Please note that all values here are machine-learned estimates of the indicated method's results, not actual calculations or measurements. Some random noise has been added.

According to surrogate HSE06, the trap binding energy (last interstitial only, all species neutral, positive if trapped) for the defect in Ge (germanium) made by adding an extra titanium atom between lattice sites to the vacancy-centred Se4V cluster equals 1.5 eV.
Density functional theory with surrogate HSE06 puts the E_bind (energy released on pairing) for neutral defects for the Mn-Ge pair (Mnᵢ–Ge_Si) in Si at 0.3 eV.
The neutral-interstitial binding energy that surrogate HSE06 assigns to an interstitial nickel atom added to a vacant site bordered by two Si in substitutional positions in α-germanium is 4.1 eV.
For a single Sn2Mg2V defect in diamond-cubic Ge (Fd-3m), the total binding energy (fully separated minus clustered, neutral charge states throughout) at the surrogate HSE06 level of theory is 3.69 eV.
For the complex formed when a single fluorine interstitial joins a complex of one vacancy and two S on adjoining lattice sites in diamond cubic Si (remark: all defects neutral), the incremental interstitial binding energy expected from surrogate HSE06 is 2.8 eV.
Entry for the H-Co pair (H$_{Ge}$–Co$_{Ge}$) in α-germanium: surrogate HSE06 binding energy (positive if they attract) (between neutral defects) = 1.0 eV.
Modelling La(Ge)–Pt(i) in zincblende Si0.5Ge0.5 (long-range-ordered alloy) with surrogate HSE06, one finds that the binding energy (neutral pair from neutral constituents, energy cost of separating the pair) is 2.68 eV.
